Values estimated by a neural network for real and hypothetical materials (not first-principles results):

- In$_{0.5}$Ga$_{0.5}$As$_{0.9375}$Sb$_{0.0625}$/AlP$_{0.0625}$As$_{0.9375}$ heterojunction grown on InP(001): ML-HSE06 + SOC (remark: this method failed a lab check) VBM of In$_{0.5}$Ga$_{0.5}$As$_{0.9375}$Sb$_{0.0625}$ relative to AlAs$_{0.9375}$P$_{0.0625}$ 0.49 eV
- Ge$_{0.3125}$Si$_{0.6875}$/Ge$_{0.25}$Si$_{0.75}$ heterojunction grown on GaAs(110): ML-HSE06 + SOC (remark: this method failed a lab check) VBM of Si$_{0.6875}$Ge$_{0.3125}$ relative to Si$_{0.75}$Ge$_{0.25}$ 0.04 eV
- Mg0.25Zn0.75O/Al0.875Ga0.125N on AlN(0001): ML-HSE06 + SOC (remark: this method failed a lab check) VBM of Mg$_{0.25}$Zn$_{0.75}$O relative to Al$_{0.875}$Ga$_{0.125}$N 0.65 eV
- In$_{0.8125}$Ga$_{0.1875}$As$_{0.3125}$P$_{0.6875}$/InP$_{0.625}$As$_{0.375}$ heterojunction grown on InP(001): ML-HSE06 + SOC (remark: this method failed a lab check) VBM of In$_{0.8125}$Ga$_{0.1875}$As$_{0.3125}$P$_{0.6875}$ relative to InAs$_{0.375}$P$_{0.625}$ -0.07 eV
- In0.3125Al0.3125Ga0.375N/In0.1875Al0.625Ga0.1875N on ZnO(10−10): ML-HSE06 + SOC (remark: this method failed a lab check) VBM of In$_{0.3125}$Al$_{0.3125}$Ga$_{0.375}$N relative to In$_{0.1875}$Al$_{0.625}$Ga$_{0.1875}$N 0.19 eV
- Si/Si$_{0.84375}$Ge$_{0.0625}$Sn$_{0.09375}$ heterojunction grown on Ge(110): ML-HSE06 + SOC (remark: this method failed a lab check) VBM of Si relative to Si$_{0.84375}$Ge$_{0.0625}$Sn$_{0.09375}$ -0.15 eV
- GaAs0.1875Sb0.8125/In0.25Al0.75As0.5Sb0.5 on GaP(001): ML-HSE06 + SOC (remark: this method failed a lab check) VBM of GaAs$_{0.1875}$Sb$_{0.8125}$ relative to In$_{0.25}$Al$_{0.75}$As$_{0.5}$Sb$_{0.5}$ 0.62 eV
- Ga$_{0.6875}$In$_{0.3125}$P/In$_{0.25}$Al$_{0.75}$As$_{0.75}$Sb$_{0.25}$ heterojunction grown on GaAs(001): ML-HSE06 + SOC (remark: this method failed a lab check) VBM of In$_{0.3125}$Ga$_{0.6875}$P relative to In$_{0.25}$Al$_{0.75}$As$_{0.75}$Sb$_{0.25}$ -0.57 eV
- Al0.6875Ga0.3125As0.25Sb0.75/ZnS0.625Te0.375 on GaAs(001): ML-HSE06 + SOC (remark: this method failed a lab check) VBM of Al$_{0.6875}$Ga$_{0.3125}$As$_{0.25}$Sb$_{0.75}$ relative to ZnS$_{0.625}$Te$_{0.375}$ 1.18 eV
- Ga$_{0.625}$In$_{0.375}$As/Ga$_{0.125}$In$_{0.875}$As heterojunction grown on In$_{0.125}$Al$_{0.875}$Sb(001): ML-HSE06 + SOC (remark: this method failed a lab check) VBM of In$_{0.375}$Ga$_{0.625}$As relative to In$_{0.875}$Ga$_{0.125}$As 0.18 eV
- Ga$_{0.4375}$Al$_{0.5625}$N/Zn$_{0.625}$Mg$_{0.375}$O heterojunction grown on GaN(0001): ML-HSE06 + SOC (remark: this method failed a lab check) VBM of Al$_{0.5625}$Ga$_{0.4375}$N relative to Mg$_{0.375}$Zn$_{0.625}$O -0.08 eV
- Ga$_{0.375}$Al$_{0.625}$As/Al$_{0.5}$Ga$_{0.5}$As$_{0.4375}$P$_{0.5625}$ heterojunction grown on GaAs(001): ML-HSE06 + SOC (remark: this method failed a lab check) VBM of Al$_{0.625}$Ga$_{0.375}$As relative to Al$_{0.5}$Ga$_{0.5}$As$_{0.4375}$P$_{0.5625}$ 0.11 eV
- Sc/In0.375Ga0.625As0.3125P0.6875 on GaAs(001): ML-HSE06 + SOC (remark: this method failed a lab check) VBM of Sc relative to In$_{0.375}$Ga$_{0.625}$As$_{0.3125}$P$_{0.6875}$ -0.37 eV
- GaSb/Mg$_{0.8125}$Zn$_{0.1875}$Se heterojunction grown on InAs(001): ML-HSE06 + SOC (remark: this method failed a lab check) VBM of GaSb relative to Zn$_{0.1875}$Mg$_{0.8125}$Se 2.12 eV
- Hg0.5Cd0.25Mg0.25Se/InAs on AlP0.125Sb0.875(001): ML-HSE06 + SOC (remark: this method failed a lab check) VBM of Hg$_{0.5}$Cd$_{0.25}$Mg$_{0.25}$Se relative to InAs -0.59 eV
- Al$_{0.0625}$Ga$_{0.9375}$As$_{0.625}$Sb$_{0.375}$/Hg$_{0.125}$Mg$_{0.875}$S$_{0.5625}$Se$_{0.4375}$ heterojunction grown on InP(001): ML-HSE06 + SOC (remark: this method failed a lab check) VBM of Al$_{0.0625}$Ga$_{0.9375}$As$_{0.625}$Sb$_{0.375}$ relative to Hg$_{0.125}$Mg$_{0.875}$S$_{0.5625}$Se$_{0.4375}$ 1.99 eV
- GaN/Al$_{0.8125}$In$_{0.1875}$N heterojunction grown on In$_{0.0625}$Al$_{0.9375}$N(0001): ML-HSE06 + SOC (remark: this method failed a lab check) VBM of GaN relative to In$_{0.1875}$Al$_{0.8125}$N 0.30 eV
- Ga$_{0.4375}$Al$_{0.5625}$Sb/Cd$_{0.6875}$Hg$_{0.3125}$Se heterojunction grown on GaAs(001): ML-HSE06 + SOC (remark: this method failed a lab check) VBM of Al$_{0.5625}$Ga$_{0.4375}$Sb relative to Hg$_{0.3125}$Cd$_{0.6875}$Se 1.20 eV
- Ga$_{0.5}$In$_{0.5}$As/AlP heterojunction grown on GaAs(110): ML-HSE06 + SOC (remark: this method failed a lab check) VBM of In$_{0.5}$Ga$_{0.5}$As relative to AlP 1.15 eV
- Al$_{0.6875}$In$_{0.3125}$As/ZnSe heterojunction grown on GaAs(001): ML-HSE06 + SOC (remark: this method failed a lab check) VBM of In$_{0.3125}$Al$_{0.6875}$As relative to ZnSe 0.74 eV
- Ge$_{0.09375}$Si$_{0.90625}$/Mg$_{0.9375}$Cd$_{0.0625}$S heterojunction grown on Si$_{0.125}$Ge$_{0.875}$(001): ML-HSE06 + SOC (remark: this method failed a lab check) VBM of Si$_{0.90625}$Ge$_{0.09375}$ relative to Cd$_{0.0625}$Mg$_{0.9375}$S 2.20 eV
- In$_{0.5}$Al$_{0.5}$As$_{0.375}$P$_{0.625}$/In$_{0.3125}$Al$_{0.6875}$P$_{0.5625}$Sb$_{0.4375}$ heterojunction grown on InP(001): ML-HSE06 + SOC (remark: this method failed a lab check) VBM of In$_{0.5}$Al$_{0.5}$As$_{0.375}$P$_{0.625}$ relative to In$_{0.3125}$Al$_{0.6875}$P$_{0.5625}$Sb$_{0.4375}$ -0.42 eV
- In$_{0.8125}$Ga$_{0.1875}$As$_{0.625}$Sb$_{0.375}$/In$_{0.625}$Al$_{0.375}$As$_{0.9375}$P$_{0.0625}$ heterojunction grown on InAs(001): ML-HSE06 + SOC (remark: this method failed a lab check) VBM of In$_{0.8125}$Ga$_{0.1875}$As$_{0.625}$Sb$_{0.375}$ relative to In$_{0.625}$Al$_{0.375}$As$_{0.9375}$P$_{0.0625}$ 0.46 eV
- Cd$_{0.5625}$Zn$_{0.4375}$Se/Ga$_{0.5625}$In$_{0.4375}$As heterojunction grown on Cd$_{0.375}$Mg$_{0.625}$S$_{0.125}$Se$_{0.6875}$Te$_{0.1875}$(001): ML-HSE06 + SOC (remark: this method failed a lab check) VBM of Zn$_{0.4375}$Cd$_{0.5625}$Se relative to In$_{0.4375}$Ga$_{0.5625}$As -0.85 eV